# Surrogate-model predictions for possibly hypothetical materials

[ML-r2SCAN] TiMgSi2 in Cmcm, #63, Si and Mg on each other's sites, charge: 0: antisite pair formation energy (nearby sites) = 1.73 eV
[an ML model of an optimally tuned hybrid] CaZn2F6 in C2/m, #12: predicted VBM–CBM gap = 10.16 eV
[an ML model of the study of adsorption in HSE06 (starting from r2SCAN's structures)] YMo2N3 in P6_3/mcm, #193, (10-12) face: adsorption energy E_ads of CO calculated with the HSE06 hybrid functional = -1.93 eV
[ML-r2SCAN with HSE06's shift] a-Al0.51Si0.49O1.38N0.24 (remark: a learned potential made the glass; this method failed a lab check): predicted Tauc gap energy E_T = 5.75 eV
[ML-r2SCAN+rVV10 with HSE06 band edges] CdGeN2 in I-42d, Cu on Cd's site (remark: further charges may be stable): (0/-) level relative to the valence band maximum = 1.67 eV
[ML-r2SCAN+U] Li3NbVO5 in P1, #1: B_0 = 113 GPa
[ML-r2SCAN] a-Si0.72Al0.22La0.06O1.28N0.38 (remark: a learned potential made the glass): formation energy = -2.51 eV per atom
[an ML model of a learned potential] amorphous Sb31Ga22Se47: dens. = 5.22 g/cm^3
[ML-r2SCAN+rVV10] P-6m2 WC(10-11) on P-62m CaAgP(10-10) (remark: this method failed a lab check): work of separation = 2.81 J/m²
[ML-r2SCAN+rVV10 with HSE06 band edges] In4As3P in Pmm2, #25, Mg incorporated on the In sublattice (remark: further charges may be stable): (0/-) level relative to the valence band maximum = 0.02 eV
[ML-r2SCAN+rVV10] BaNa2Mg3SO4 in P-1, #2: formation enthalpy = -2.37 eV per atom
[ML-r2SCAN+rVV10] NbC(100)/Ta2N(10-10) junction (remark: this method failed a lab check): work of separation = 3.40 J/m²